Estimated by a model fitted to DFT

Calculations on a C–vacancy defect pair (CZr–VZr) in baddeleyite (ZrO$_2$) with surrogate HSE06 yield an E$_b$ (> 0 is attractive) for C$_\text{Zr}^{×}$ + v$_\text{Zr}^{×}$ -> (C$_\text{Zr}$–v$_\text{Zr}$)$^{×}$ of 1.09 eV.

Calculations on a Nb–Si defect pair (NbGa–SiGa) in GaN with ML-HSE06 (remark: shallow levels aren't counted) yield a charge-state transition level (+3/+2) referenced to the VBM of 1.62 eV.

Calculations on B on Hf's site next to Mo on Hf's site in monoclinic HfO2 (space group P21/c) with ML-HSE06 yield an E$_b$ (> 0 is attractive) for neutral defects of 2.86 eV.

Calculations on Pd hopping between interstitial positions in AlN (q = +2) with ML-predicted r2SCAN yield a migration barrier of 1.57 eV.

Calculations on interstitial Be next to interstitial Li in HfZrO4 (space group Pc) (an ordered alloy) with ML-estimated HSE06 yield an E$_b$ (> 0 is attractive) for neutral defects of 0.38 eV.

Calculations on vacancy-assisted diffusion of substitutional Cd on Ge sites in Ge (q = -1) with surrogate r2SCAN yield a migration barrier of 1.23 eV.

Calculations on a S–Se defect pair (SC–SeSi) in 4H-SiC (space group P6$_3$mc, #186) with estimated HSE06 (remark: shallow levels aren't counted) yield a charge-state transition level (+2/+1) referenced to the VBM of 2.21 eV.

With ML-estimated HSE06, we obtain for Mg on Al's site next to interstitial Li in θ-Al2O3 (space group C2/m) (remark: shallow levels aren't counted) a charge-state transition level (+1/0) referenced to the VBM of 0.12 eV.

Calculations on an I–vacancy defect pair (IO–VLa) in hexagonal La$_2$O$_3$ with estimated HSE06 (remark: shallow levels aren't counted) yield a charge-state transition level (0/-2) referenced to the VBM of 2.11 eV.

Calculations on As hopping between interstitial positions in hexagonal Si$_3$N$_4$ (space group P6$_3$/m, #176) (β-phase, q = +3) with estimated r2SCAN yield a migration barrier of 0.26 eV.

With surrogate HSE06, we obtain for a K–Mo defect pair (KW–MoW) in 2H-WSe$_2$ (remark: shallow levels aren't counted) a charge-state transition level (0/-1) referenced to the VBM of 0.46 eV.

Calculations on vacancy-assisted diffusion of substitutional Br on O sites in monoclinic Ga$_2$O$_3$ (space group C2/m, #12) (β-phase, q = +3) with estimated HSE06 yield a migration barrier of 2.16 eV.